Estimates for ideal, clean interfaces

Task: estimate the ML-estimated r2SCAN+rVV10 result for cubic Mo$_{3}$Ge (100) deposited on cubic SrMg (111).
Answer: interface separation energy 2.33 J/m^2

Q: What does ML-estimated r2SCAN+rVV10 give for the Sr (111)/scheelite-structured BaWO$_{4}$ (101) interface (remark: this method failed a lab check: a work of adhesion's change between two substrates)?
A: The work of interfacial separation per unit area is 0.75 J/m^2.

Task: estimate the ML-estimated r2SCAN+rVV10 result for orthorhombic ScSi (111) deposited on stannite Ag$_{2}$ZnSnS$_{4}$ (103) (remark: this method failed a lab check: work of separation).
Answer: interface separation energy 1.73 J/m^2

Q: What does ML-estimated r2SCAN+rVV10 give for P63/mmc Re(0001) on P-6m2 NbN(10-10)?
A: The interface separation energy is 3.4 J/m^2.

Task: estimate the ML-estimated r2SCAN+rVV10 result for tetragonal InGaP$_{2}$ (112) [zincblende (110)] deposited on tetragonal Si$_{3}$Ge (112) [diamond structure (110)].
Answer: interface separation energy 2.58 J/m^2

Task: estimate the ML-estimated r2SCAN+rVV10 result for hexagonal NbAu$_{2}$ (10$\bar{1}$0) deposited on orthorhombic CuSbS$_{2}$ (001) (remark: this method failed a lab check: work of separation).
Answer: interface separation energy 2.87 J/m^2

Task: estimate the ML-estimated r2SCAN+rVV10 result for cubic Ir$_{3}$Ge$_{7}$ (100) deposited on CrB-type NiB (010).
Answer: interface separation energy 2.48 J/m^2

Q: What does ML-estimated r2SCAN+rVV10 give for hexagonal AlB$_{2}$ (0001) deposited on tetragonal KAlF$_{4}$ (102) (remark: this method failed a lab check: work of separation)?
A: The interface separation energy is 0.29 J/m^2.

Task: estimate the ML-estimated r2SCAN+rVV10 result for Pm-3m SrTiO3(100) on Fm-3m CsH(100).
Answer: interface separation energy 0.77 J/m^2

Q: What does ML-estimated r2SCAN+rVV10 give for chalcopyrite MgGeAs$_{2}$ (100) deposited on cubic Ge (100)?
A: The interface separation energy is 1.15 J/m^2.

Task: estimate the ML-estimated r2SCAN+rVV10 result for TaN (10$\bar{1}$1) (P$\bar{6}$m2) deposited on body-centered tetragonal In (001).
Answer: interface separation energy 2.77 J/m^2

Q: What does ML-estimated r2SCAN+rVV10 give for trigonal Sb$_{2}$Te (0001) deposited on rock-salt InTe (111)?
A: The interface separation energy is 0.75 J/m^2.